In place of calculations or measurements, all entries below give a machine-learned model's estimate of what the named method would yield. Some random noise has been added.

Note that the ML-predicted HSE06 complex binding energy for neutral defects (energy cost of separating the pair) for a pair made of a cobalt-for-silicon substitution and an oxygen-for-carbon substitution in 4H-carborundum (P6$_3$mc) is about 3.5 eV.
Next is Au at an interstitial site next to a Te dopant on an O site in o-hafnium dioxide (Pca21), where ML-predicted HSE06 puts the binding energy (positive if they attract) (between neutral defects) at 1.4 eV.
Note that the ML-predicted HSE06 binding energy of the complex for neutral pair from neutral constituents (> 0 is attractive) for the F_i-W_Mo associate in 2H-moly disulfide (P63/mmc, no. 194) is about 1.0 eV.
The table lists the ML-predicted HSE06 binding energy Eb for neutral defects (positive = bound) for a pair made of an interstitial Pt atom and an interstitial Ru atom in cubic BAs as 1.6 eV.
